At the ML-r2SCAN+rVV10 shifted to the HSE06 gap level, Cs3NpCl6 in R-3 shows an absorption threshold for vertical transitions at α = 10 μm⁻¹ of 5.91 eV.
At the ML-r2SCAN+rVV10 shifted to the HSE06 gap level, Fr2LaCuCl6 in Fm-3m shows an absorption threshold for vertical transitions at α = 10 μm⁻¹ of 4.97 eV.
At the ML-r2SCAN+rVV10 shifted to the HSE06 gap level, Ge14H12S6 in C2/c shows an absorption threshold for vertical transitions at α = 10 μm⁻¹ of 2.72 eV.
At the ML-r2SCAN shifted to the HSE06 gap level, Mg4Ta2O9 in P1 shows an absorption threshold for vertical transitions at α = 10 μm⁻¹ of 6.15 eV.
At the ML-r2SCAN shifted to the HSE06 gap level, EuMg2FeH8 in P-3m1 shows an absorption threshold for vertical transitions at α = 10 μm⁻¹ of 2.43 eV.
According to ML-r2SCAN shifted to the HSE06 gap, Ca4NiO6 in R-3c has an absorption threshold for vertical transitions at α = 10 μm⁻¹ of 3.30 eV.
According to ML-r2SCAN+rVV10 shifted to the HSE06 gap, SbN2F5 in Immm has an absorption threshold for vertical transitions at α = 10 μm⁻¹ of 7.78 eV.
According to ML-r2SCAN shifted to the HSE06 gap, LaSnF5 in C2/c has an absorption threshold for vertical transitions at α = 10 μm⁻¹ of 5.51 eV.
At the ML-r2SCAN+U shifted to the HSE06 gap level, Ti2MnO6 in Cm shows an absorption threshold for vertical transitions at α = 10 μm⁻¹ of 3.67 eV.
According to ML-r2SCAN+U shifted to the HSE06 gap, Cs2MnSiO4 in Cmc21 has an absorption threshold for vertical transitions at α = 10 μm⁻¹ of 6.13 eV.
According to ML-r2SCAN+rVV10 shifted to the HSE06 gap, Ni2ReI8 in C2/m has an absorption threshold for vertical transitions at α = 10 μm⁻¹ of 1.86 eV.
According to ML-r2SCAN+U shifted to the HSE06 gap, Li6CoCl8 Suzuki phase has an absorption threshold for vertical transitions at α = 10 μm⁻¹ of 5.89 eV.
According to ML-r2SCAN shifted to the HSE06 gap, Cs2NaCrF6 in Fm-3m has an absorption threshold for vertical transitions at α = 10 μm⁻¹ of 8.72 eV.
According to ML-r2SCAN+rVV10 shifted to the HSE06 gap, AgReO2F4 in P-42_1m has an absorption threshold for vertical transitions at α = 10 μm⁻¹ of 3.75 eV.
According to ML-r2SCAN+U shifted to the HSE06 gap, CsCo4Sn3F25 in Cmm2 has an absorption threshold for vertical transitions at α = 10 μm⁻¹ of 4.64 eV.
At the ML-r2SCAN shifted to the HSE06 gap level, CaCoH5 in P2_1/c shows an absorption threshold for vertical transitions at α = 10 μm⁻¹ of 3.95 eV.
According to ML-r2SCAN shifted to the HSE06 gap, Ac2Hg3O6 in C2/m has an absorption threshold for vertical transitions at α = 10 μm⁻¹ of 4.44 eV.
According to ML-r2SCAN+rVV10 shifted to the HSE06 gap, C12H15Cl2NO2S in Cc has an absorption threshold for vertical transitions at α = 10 μm⁻¹ of 5.45 eV.
At the ML-r2SCAN+U shifted to the HSE06 gap level, BiCrSbO6 in P4_2nm shows an absorption threshold for vertical transitions at α = 10 μm⁻¹ of 1.49 eV.
According to ML-r2SCAN shifted to the HSE06 gap, K2NaAlH6 in R-3m has an absorption threshold for vertical transitions at α = 10 μm⁻¹ of 5.45 eV.
At the ML-r2SCAN shifted to the HSE06 gap level, Mg6Zn9Se10Br10O30 in C2/m shows an absorption threshold for vertical transitions at α = 10 μm⁻¹ of 5.34 eV.
According to ML-r2SCAN shifted to the HSE06 gap, PrSc2Zn4B3O13 in Cm has an absorption threshold for vertical transitions at α = 10 μm⁻¹ of 6.31 eV.
According to ML-r2SCAN shifted to the HSE06 gap, Li4Mn2Bi2MoO15 in P-1 has an absorption threshold for vertical transitions at α = 10 μm⁻¹ of 2.27 eV.
According to ML-r2SCAN shifted to the HSE06 gap, CsCo5S8 in C2/m has an absorption threshold for vertical transitions at α = 10 μm⁻¹ of 1.62 eV.